Surrogate-model predictions

Q: What does surrogate HSE06 give for Sn(Hf)-N(O) in monoclinic HfO₂ (space group No. 14)?
A: The complex binding energy for (N(O)–Sn(Hf))′′′ formed from N(O)′ + Sn(Hf)′′ (isolated defects minus complex) is -0.6 eV.

Q: What does estimated HSE06 give for Nᵢ-Mo(Ga) in beta-Ga₂O₃?
A: The complex binding energy for Fermi energy at the conduction band edge (isolated defects minus complex) is 0.53 eV.

Q: What does estimated HSE06 give for Oᵢ-Feᵢ in bixbyite In₂O₃ (space group No. 206)?
A: The complex binding energy for (Feᵢ–Oᵢ)• formed from Feᵢ• + Oᵢ× (isolated defects minus complex) is 1.11 eV.

Q: What does ML-estimated r2SCAN give for migration of the Ca interstitial in tetragonal ZrO₂ (space group No. 137) (q=+2)?
A: The migration barrier is 1.96 eV.